Neural-network predictions for known or invented materials (not simulated directly).

crystal & functional & remark & electron barrier [eV] \\
\hline
hexagonal WN(0001)/monoclinic Ba2Bi2O5(100) contact & ML-r2SCAN+rVV10 with HSE06 band edges & this method failed a lab check & 1.00 \\
orthorhombic ZrPtGe(001)/eulytite-type Bi4Ge3O12(100) contact & ML-r2SCAN+rVV10 with HSE06 band edges & this method failed a lab check & 1.80 \\
rhombohedral PdCoO2(0001)/rhombohedral MgCN2(01-12) contact & ML-r2SCAN+rVV10 with HSE06 band edges & this method failed a lab check & 2.19 \\
rhombohedral PdCoO2(01-12)/cubic Rb2Te(111) contact & ML-r2SCAN+rVV10 with HSE06 band edges & this method failed a lab check & 1.42 \\
MAX-phase Ti2AlN(0001)/orthorhombic Sb2Se3(100) contact & ML-r2SCAN+rVV10 with HSE06 band edges & this method failed a lab check & 0.71 \\
orthorhombic NiSi(001)/ferroelectric orthorhombic ZrO2(100) contact & ML-r2SCAN+rVV10 with HSE06 band edges & this method failed a lab check & 1.11 \\
rhombohedral Ti2O3(01-12)/monazite NdPO4(010) contact & ML-r2SCAN+rVV10 with HSE06 band edges & this method failed a lab check; 4f levels left out & 2.26 \\
cubic ZrRu(111)/cubic CdS(110) contact & ML-r2SCAN+rVV10 with HSE06 band edges & this method failed a lab check & 0.03 \\